Task: estimate the ML model of a dielectric-dependent hybrid with spin–orbit coupling result for the β-LuYO3/β-(Al0.75Ga0.25)2O3 heterojunction on a (001) β-Al0.5In0.25Ga1.25O3 substrate (remark: this method failed a lab check).
Answer: electron barrier from the first layer into the second -0.8 eV

Q: What does an ML model of a dielectric-dependent hybrid with spin–orbit coupling give for SrTiO3/PbHf0.25Ge0.75O3 on LaAl0.25Sc0.75O3(001) (remark: this method failed a lab check)?
A: The electron barrier from the first layer into the second is 0.1 eV.

Q: What does an ML model of a dielectric-dependent hybrid with spin–orbit coupling give for the LaAl0.25In0.75O3/CaSnO3 heterojunction on a (001) Ba0.5Pb0.5Zr0.5Ge0.5O3 substrate (remark: this method failed a lab check)?
A: The electron barrier from the first layer into the second is -1.6 eV.

Task: estimate the ML model of a dielectric-dependent hybrid with spin–orbit coupling result for the KTa0.75Nb0.25O3/Sr0.5Pb0.5Hf0.5Ti0.5O3 heterojunction on a (001) Ba0.5Pb0.5Zr0.5Sn0.5O3 substrate (remark: this method failed a lab check).
Answer: electron barrier from the first layer into the second 0.8 eV